amorphous Si₀.₆₈₇N₀.₃₁₃:H (33 at.% H, ρ = 2.417 g/cm³) by ML-r2SCAN (remark: a learned potential made the glass) → DC dielectric constant 10.6
amorphous zirconium aluminum oxide (Al/(Zr+Al) = 0.41) by ML-r2SCAN (remark: a learned potential made the glass) → DC dielectric constant 17.7
amorphous Zn49Si43Ga8 oxide by ML-r2SCAN (remark: a learned potential made the glass) → DC dielectric constant 8.0
amorphous In67Co21Zr12 oxide by ML-r2SCAN (remark: a learned potential made the glass) → DC dielectric constant 17.1
amorphous Mn39Si34Ca19Au8 oxide by ML-r2SCAN (remark: a learned potential made the glass) → DC dielectric constant 9.6
amorphous silicon boron magnesium oxide (Si₀.₇₈B₀.₁₁Mg₀.₁₁O₁.₈₃₅) by ML-r2SCAN (remark: a learned potential made the glass) → DC dielectric constant 4.28
amorphous zirconium hafnium silicon oxide (Zr₀.₅₁Hf₀.₂₆Si₀.₂₃O₂) by ML-r2SCAN (remark: a learned potential made the glass) → DC dielectric constant 16.5
amorphous SiSrBON (28.2 at.% Si, 10.1 at.% Sr, 2 at.% B, 40 at.% O and 19.7 at.% N) by ML-r2SCAN (remark: a learned potential made the glass) → DC dielectric constant 8.0
amorphous titanium niobium lanthanum germanium oxide (Nb/(Ti+Nb+La+Ge) = 0.29, La/(Ti+Nb+La+Ge) = 0.16, Ge/(Ti+Nb+La+Ge) = 0.13) by ML-r2SCAN (remark: a learned potential made the glass) → DC dielectric constant 23.2
amorphous SiC₀.₂₅N₁.₅₂₈ (ρ = 2.972 g/cm³) by ML-r2SCAN (remark: a learned potential made the glass) → DC dielectric constant 8.0
amorphous tin strontium indium oxide (Sr/(Sn+Sr+In) = 0.21, In/(Sn+Sr+In) = 0.08) by ML-r2SCAN (remark: a learned potential made the glass) → DC dielectric constant 14.1
amorphous tin germanium indium oxide (Ge/(Sn+Ge+In) = 0.22, In/(Sn+Ge+In) = 0.22) by ML-r2SCAN (remark: a learned potential made the glass) → DC dielectric constant 13.8
amorphous Se-Te-Ge (5 at.% Te and 4 at.% Ge, balance Se) by ML-r2SCAN (remark: a learned potential made the glass) → DC dielectric constant 9.2
amorphous Ni63Si37 oxide by ML-r2SCAN (remark: a learned potential made the glass) → DC dielectric constant 8.1
amorphous Hf47Y40Al13 oxynitride with 19% N by ML-r2SCAN (remark: a learned potential made the glass) → DC dielectric constant 19.3
amorphous hafnium zirconium tantalum oxide (Zr/(Hf+Zr+Ta) = 0.34, Ta/(Hf+Zr+Ta) = 0.31) by ML-r2SCAN (remark: a learned potential made the glass) → DC dielectric constant 20.5
amorphous aluminum indium oxide (Al₀.₅₇In₀.₄₃O₁.₅) by ML-r2SCAN (remark: a learned potential made the glass) → DC dielectric constant 11.7
amorphous GaYON (25.4 at.% Ga, 18.4 at.% Y, 37.1 at.% O and 19.1 at.% N) by ML-r2SCAN (remark: a learned potential made the glass) → DC dielectric constant 16.4
amorphous boron aluminum silicon oxide (Al/(B+Al+Si) = 0.36, Si/(B+Al+Si) = 0.24) by ML-r2SCAN (remark: a learned potential made the glass) → DC dielectric constant 4.84
amorphous AlON (43.9 at.% Al, 36.4 at.% O and 19.6 at.% N) by ML-r2SCAN (remark: a learned potential made the glass) → DC dielectric constant 9.2
amorphous zinc silicon indium oxide (Zn₀.₈₅Si₀.₁In₀.₀₅O₁.₁₂₅) by ML-r2SCAN (remark: a learned potential made the glass) → DC dielectric constant 11.6
amorphous Y54Ti46 oxide by ML-r2SCAN (remark: a learned potential made the glass) → DC dielectric constant 22.5
amorphous tungsten hafnium lanthanum oxide (Hf/(W+Hf+La) = 0.48, La/(W+Hf+La) = 0.03) by ML-r2SCAN (remark: a learned potential made the glass) → DC dielectric constant 12.9
amorphous Zr64Ti22Ga14 oxide by ML-r2SCAN (remark: a learned potential made the glass) → DC dielectric constant 22.9